Predictions of a model fitted to DFT for real and hypothetical materials:

According to ML-r2SCAN meta-GGA, NiCu₅Co₄ intermetallic (P4/mmm, No. 123) has an interband ε2 (3 eV) of 11.1. According to ML-r2SCAN meta-GGA, Ti₄AlNi₂Pd intermetallic (P3₂21, No. 154) has an interband ε2 (3 eV) of 17.6. According to ML-r2SCAN meta-GGA, the barium nickel silicide BaNi₂Si₂ (C2/m, No. 12) has an interband ε2 (3 eV) of 8.1. According to ML-r2SCAN meta-GGA, SrGa6 (Cmcm) has an interband ε2 (3 eV) of 21.4. According to ML-r2SCAN meta-GGA, the chromium cobalt aluminum carbide CrCo₂AlC (P4/mmm, No. 123) has an interband ε2 (3 eV) of 11.0. According to ML-r2SCAN meta-GGA, Pr₂Ni₄SbAs₃ (P4̄m2, No. 115) has an interband ε2 (3 eV) of 11.3. At the ML-r2SCAN meta-GGA level, Mg₇Ta₂ZnCu₁₀ intermetallic (P4/mmm, No. 123) shows an interband ε2 (3 eV) of 10.1. At the ML-r²SCAN+rVV10 level, Ca₂InSbN (P2₁/m, No. 11) shows an interband ε2 (3 eV) of 11.6. According to ML-r2SCAN meta-GGA, CaInSi (P63/mmc) has an interband ε2 (3 eV) of 17.7. At the ML-r2SCAN meta-GGA level, Ba₄AlZn₃Sn₄Pt₆ (I4/mmm, No. 139) shows an interband ε2 (3 eV) of 9.1. According to ML-r2SCAN meta-GGA, LaRu₂Ca₉ intermetallic (P6/mmm, No. 191) has an interband ε2 (3 eV) of 5.51. At the ML-r2SCAN meta-GGA level, the nickel iridium arsenide NiIrAs (P4/nmm, No. 129) shows an interband ε2 (3 eV) of 16.0. At the ML-r2SCAN meta-GGA level, La₃Fe₅Co₂₄Os intermetallic (Cmmm, No. 65) shows an interband ε2 (3 eV) of 16.4. According to ML-r2SCAN meta-GGA, Y₂BZn (Fm3̄m, No. 225) has an interband ε2 (3 eV) of 12.6. At the ML-r2SCAN meta-GGA level, CaAu₈Zn₃ intermetallic (R3m, No. 160) shows an interband ε2 (3 eV) of 8.5. According to ML-r2SCAN meta-GGA, Ca₂PdCuAl intermetallic (Imm2, No. 44) has an interband ε2 (3 eV) of 5.31. According to ML-r²SCAN+rVV10, the barium bismuth nitride Ba₄Bi₂N (I4/mmm, No. 139) has an interband ε2 (3 eV) of 7.18. At the ML-r2SCAN meta-GGA level, Ca₆Ag₂PAu₃ (Pm, No. 6) shows an interband ε2 (3 eV) of 6.32. According to ML-r2SCAN meta-GGA, BaSc₂Ag₂Al₇ intermetallic (R3̄m, No. 166) has an interband ε2 (3 eV) of 16.7. According to ML-r2SCAN meta-GGA, the lithium lanthanum germanide LiLaGe (P6₃mc, No. 186) has an interband ε2 (3 eV) of 10.7. At the ML-r2SCAN meta-GGA level, Ti3Ga6As4W3Au3 (Amm2) shows an interband ε2 (3 eV) of 19.5. According to ML-r2SCAN meta-GGA, Mg2CoGe3 (C2/c) has an interband ε2 (3 eV) of 22.1. At the ML-r2SCAN meta-GGA level, Ca2La3P4Pt3Rh3 (I4/mmm) shows an interband ε2 (3 eV) of 11.2. According to ML-r2SCAN meta-GGA, La₁₄Sc₇Si₂₁MoPd₃₀ (P1, No. 1) has an interband ε2 (3 eV) of 12.4.